compound  symmetry  functional  remark  result
C49-TiSi2/ZnO(10-10) interface  -  ML-r²SCAN with HSE06 band edges  this method failed a lab check  n-SBH -0.22 eV
amorphous gallium-arsenic-tellurium (10 at.% Ga, 37 at.% As and 53 at.% Te)  -  an ML model of a learned potential  -  density ρ 5.28 g cm⁻³
rhombohedral Ga2PdGe  R3m  ML-HSE06 hybrid DFT  -  predicted band gap E_g 0.00 eV
tetragonal Fr6Hg3As5Cl6F9  I4/mmm  ML-r²SCAN+rVV10  -  effective hole mass 0.42 m_e
Zr(0001) bonded to YAlO3(001) (orthorhombic perovskite type)  -  ML-r²SCAN+rVV10 with HSE06 band edges  -  n-SBH 2.61 eV
cubic Co2MnSi(110)/tetragonal MgSiAs2(100) interface, coincidence cell 3  -  ML-r²SCAN+rVV10  this method failed a lab check  ideal work of separation 2.14 J/m2
triclinic Nb48Ge15P  P1  ML-r2SCAN meta-GGA  -  bulk modulus 184 GPa
triclinic Li3Ga10Te6As7  P1  ML-r²SCAN+rVV10  -  bulk modulus 48.0 GPa